Estimates for ideal, clean interfaces

Crystal; Theory; Remark; Work of separation per unit area [J m-2]
Pm-3m ScPt3(100) on P21/c Co2Al9(001); ML-estimated r2SCAN+rVV10; -; 4.87
Si(111)/PtF4(110); ML-estimated r2SCAN+rVV10; -; 2.85
Cu3Au(111)/BeF2(10-10); ML-estimated r2SCAN+rVV10; this method failed a lab check: work of separation; 0.55
Fm-3m Co2MnSi(111) on I4/mmm HfH2(112); ML-estimated r2SCAN+rVV10; -; 3.53
Nb3S4(11-20)/CaO(100); ML-estimated r2SCAN+rVV10; this method failed a lab check: work of separation; 0.75
BaNbO3(111)/HfO2(011) (Pbca); ML-estimated r2SCAN+rVV10; this method failed a lab check: work of separation; 2.13
ScAl3(100)/SmRh(110); ML-estimated r2SCAN+rVV10; -; 2.88
YbIn(100)/NiAs(10-11); ML-estimated r2SCAN+rVV10; -; 2.51